Machine-learning estimates, not calculations

| crystal | space group | system | functional | result |
|---|---|---|---|---|
| 4H-SiC | P63mc | magnesium-for-carbon substitution adjacent to a titanium-for-silicon substitution | ML-estimated HSE06 | binding energy (positive if they attract) (Mg_C(+2) + Ti_Si(0) → Mg_C–Ti_Si(+2)) 0.97 eV |
| diamond-cubic Ge | Fd-3m | Ag on Ge's site next to Be on Ge's site | ML-predicted HSE06 | binding energy (positive if they attract) (Ag_Ge(0) + Be_Ge(-2) + h⁺ → Ag_Ge–Be_Ge(-1)) 0.67 eV |
| ZrSiO4 | I41/amd | oxygen antisite on the zirconium site adjacent to carbon in an interstitial position | ML-estimated HSE06 | binding energy (positive if they attract) (O_Zr(0) + C_i(+2) → O_Zr–C_i(+2)) 5.05 eV |
| sphalerite-type CdTe | - | arsenic-for-cadmium substitution adjacent to a carbon-for-cadmium substitution | ML-estimated HSE06 | binding energy (positive if they attract) (between neutral defects) 0.55 eV |